Task: estimate the ML-DD-RSH-CAM result for substitutional K on the Ba site in BaCu2SSiTe3 (Cm, No. 8) (remark: further charges may be stable).
Answer: ε(0/-) − Ev 0.0 eV